TaFe2Te3 in bilayer form was studied in ML-r²SCAN+rVV10 (remark: this method failed a lab check), where its separation energy per unit area equals 0.340 J/m². Within ML-r²SCAN, the (001) surface plane of VAl2 (I4/mmm) is found to have an E_ads of H2O (r2SCAN) of -0.44 eV. Within ML-r²SCAN+rVV10, Pt(001) in contact with KBr(001) (rock salt type) (remark: this method failed a lab check) is found to have an interface separation energy of 0.63 J/m². The (010) surface of Zn2As2O7 (C2/m) (from the bulk band edges) was studied in ML-r²SCAN, where its ionization potential equals 7.54 eV.